SrNiSe2O8 in No. 148; ML-r2SCAN+U; CBM effective mass: 0.51 m₀
strontium scandate in No. 14; ML-r²SCAN; CBM effective mass: 2.27 m₀
Rb3Na3CdBr8 in R-3m; ML-r2SCAN+rVV10; CBM effective mass: 0.48 m₀
PtRe2MgRb6O13 in No. 113; ML-r²SCAN; CBM effective mass: 6.4 m₀
V2LiRbO6 in No. 15; ML-r²SCAN; CBM effective mass: 6.6 m₀
C6H17SnN3S3 in No. 2; ML-r2SCAN+rVV10; CBM effective mass: 2.01 m₀
SrBSe3 in No. 14; ML-r2SCAN+rVV10; CBM effective mass: 1.04 m₀
Ag4In4WO32Se7 in No. 8, carriers: electrons; ML-HSE06 with spin-orbit coupling where it matters, over all directions; CBM effective mass: 0.51 m₀
C19H11Cl2MgN3 in No. 2; ML-r2SCAN+rVV10; CBM effective mass: 5.1 m₀
La3N2Cl3 in Cmmm; ML-r2SCAN+rVV10; CBM effective mass: 1.07 m₀
NH4SrBP2O8 in No. 2; ML-r²SCAN; CBM effective mass: 0.53 m₀
BaBiO3 in R3; ML-r²SCAN; CBM effective mass: 2.45 m₀
Te3P3Se2N2F5 in R-3m; ML-r2SCAN+rVV10; CBM effective mass: 0.54 m₀
K2Cu2PaTe4 in C2/m; ML-r2SCAN+rVV10; CBM effective mass: 3.5 m₀
barium cadmium pyrophosphate in No. 2; ML-r²SCAN; CBM effective mass: 0.53 m₀
magnesium metaborate in No. 21; ML-r²SCAN; CBM effective mass: 0.56 m₀
Cr3Ga3Bi2S12 in C2/m; ML-r2SCAN+rVV10; CBM effective mass: 2.25 m₀
MoSmO4Cl in No. 2; ML-r²SCAN; CBM effective mass: 1.90 m₀
TaFe3Na4O8 in No. 1; ML-r2SCAN+U; CBM effective mass: 10.4 m₀
BaLiCsBr4 in No. 11; ML-r2SCAN+rVV10; CBM effective mass: 0.47 m₀
AgSiF5 in C2/c; ML-r²SCAN; CBM effective mass: 0.64 m₀
Sc2TlCsTe4 in No. 187; ML-r²SCAN; CBM effective mass: 0.83 m₀
TiAg2GeS4 in No. 121; ML-r²SCAN; CBM effective mass: 1.24 m₀
SbCrSe3 in No. 15; ML-r2SCAN+U; CBM effective mass: 1.07 m₀
Sn7Cu14Tl14Y2S31 in No. 42; ML-r2SCAN+rVV10; CBM effective mass: 0.40 m₀
MgAlH5 in C2221; ML-r2SCAN+rVV10; CBM effective mass: 0.48 m₀
SnCsHF2 in No. 8; ML-r2SCAN+rVV10; CBM effective mass: 0.77 m₀
Cd4Se3S in No. 25; ML-r2SCAN+rVV10; CBM effective mass: 0.117 m₀
AlCdLiP2 in No. 24; ML-r²SCAN; CBM effective mass: 0.37 m₀
Sm3ClO8 in P21/c; ML-r²SCAN; CBM effective mass: 1.18 m₀
CuCoV4O12 in No. 70; ML-r2SCAN+U; CBM effective mass: 9.2 m₀
TcAg2F6 in No. 136; ML-r²SCAN; CBM effective mass: 4.9 m₀